# ML estimates for possibly hypothetical materials

Crystal & Space group & Case & Functional & Surface energy [J/m²] \\
\hline
BeZnGe2N4 & Pc & (10-1) slab & ML-r2SCAN & 1.97 \\
AlLiCs2As2 & Ibam & (021) slab & ML-r2SCAN & 0.32 \\
Pd3Si4 & R-3m & (10-14) slab & ML-r2SCAN+rVV10 & 1.22 \\
MnNbAs & Pnma & (100) slab & ML-r2SCAN & 1.62 \\
Zr2O2Nb & I4/mmm & (001) slab & ML-r2SCAN & 1.38 \\
YGePO6 & P-1 & (10-1) surface & ML-r2SCAN & 0.84 \\
Mn3Au6S8 & R-3m & (01-15) surface & ML-r2SCAN+D4 & 0.50 \\
Mn6V5Si & Cmmm & (130) slab & ML-r2SCAN & 2.29 \\
Cd2BN2Cl & R-3m & (0001) slab & ML-r2SCAN & 0.29 \\
Sn5Mn10Te8S16 & P-4 & (001) slab & ML-r2SCAN+D4 & 0.29 \\
ordered In0.375Ga0.625 & P4/mmm & (001) slab & ML-r2SCAN & 0.37 \\
Cu10Zr7 & Cmce & (010) slab & ML-r2SCAN & 1.91 \\